Machine-learning estimates for possibly hypothetical materials (not calculations)

At the ML-r2SCAN shifted to the HSE06 gap level, Li2BiMoO4(PO4) (#73) shows a birefringence at long wavelengths of 0.05.
At the ML-r2SCAN shifted to the HSE06 gap level, YIrO3 (Pnma) shows a birefringence at long wavelengths of 0.11.
At the ML-r2SCAN+rVV10 shifted to the HSE06 gap level, C8H19N3O2SSn2 (#2) shows a birefringence at long wavelengths of 0.10.
At the ML-r2SCAN shifted to the HSE06 gap level, Hf3O3As2 (#36) shows a birefringence at long wavelengths of 0.3.
According to ML-r2SCAN+rVV10 shifted to the HSE06 gap, SrMg2As2 (#164) has a birefringence at long wavelengths of 0.04.
At the ML-r2SCAN shifted to the HSE06 gap level, CaBiAl3O7 (#4) shows a birefringence at long wavelengths of 0.03.
At the ML-r2SCAN+rVV10 shifted to the HSE06 gap level, In2TeSe4 (#87) shows a birefringence at long wavelengths of 0.5.
At the ML-r2SCAN shifted to the HSE06 gap level, La2CrBiS6 (#14) shows a birefringence at long wavelengths of 0.08.
At the ML-r2SCAN+rVV10 shifted to the HSE06 gap level, C2H2AgN7O4 (#19) shows a birefringence at long wavelengths of 0.21.
According to ML-r2SCAN shifted to the HSE06 gap, K3Co(CAs)3 (#44) has a birefringence at long wavelengths of 0.8.
According to ML-r2SCAN shifted to the HSE06 gap, Ca2MgMoO6 (#146) has a birefringence at long wavelengths of 0.021.
At the ML-r2SCAN shifted to the HSE06 gap level, Ag2Nb4O7(SeO3)4 (#2) shows a birefringence at long wavelengths of 0.13.
At the ML-r2SCAN shifted to the HSE06 gap level, CsRbPdSe3O12 (#166) shows a birefringence at long wavelengths of 0.04.
According to ML-r2SCAN shifted to the HSE06 gap, Rb2Na2SrCaSi2O8 (P-1) has a birefringence at long wavelengths of 0.012.
According to ML-r2SCAN+rVV10 shifted to the HSE06 gap, InNbO2F2 (#29) has a birefringence at long wavelengths of 0.19.
At the ML-r2SCAN+rVV10 shifted to the HSE06 gap level, Tl2H2I (C2/m) shows a birefringence at long wavelengths of 0.14.
At the ML-r2SCAN shifted to the HSE06 gap + spin-orbit coupling level, MgAl2TeO6 (#15) shows a birefringence at long wavelengths of 0.11.
At the ML-r2SCAN shifted to the HSE06 gap level, Ba6Sr2Sn3N2O11 (I4/mmm) shows a birefringence at long wavelengths of 0.07.
According to ML-r2SCAN+U shifted to the HSE06 gap, InHAs2O7 (#4) has a birefringence at long wavelengths of 0.03.
According to ML-r2SCAN shifted to the HSE06 gap, Tl2Cr3O12 (Pbcn) has a birefringence at long wavelengths of 0.020.
According to ML-r2SCAN+rVV10 shifted to the HSE06 gap, Tl2PbThSe4 (P2/m) has a birefringence at long wavelengths of 0.07.
According to ML-r2SCAN+rVV10 shifted to the HSE06 gap, SnS3 (#41) has a birefringence at long wavelengths of 0.3.
According to ML-r2SCAN shifted to the HSE06 gap, SrPtIrO6 (#163) has a birefringence at long wavelengths of 0.6.
According to ML-r2SCAN+rVV10 shifted to the HSE06 gap, RaBrF (#129) has a birefringence at long wavelengths of 0.011.